Estimates, from a fitted model

# ML-estimated atomic volume Ω [Å³]; ML-estimated thermal conductivity κ [W/(m K)]; ML-estimated formation enthalpy [eV/atom]; ML-estimated bulk modulus [gigapascals]; ML-estimated isotropic shear modulus [GPa]
InPY3 | 25 18 -1.03 75 53
Li6Se2BrO8F | 12.8 1.6 -1.84 42.8 22.4
Ho3CrSe6 | 23 1.0 -1.73 73 34.8
(NH4)2GeBr6 | 17.3 1.0 -0.60 13.0 6.7
C2ClF6O4RbS2 | 16.6 1.0 -1.44 8.8 4.78
K3P10.94Hg0.06 | 26 1.9 -0.30 14.7 9.3
HfPZr | 18.4 18 -1.22 142 84
Ce2Na4O12Si3 | 13.2 3.2 -3.04 85 42.7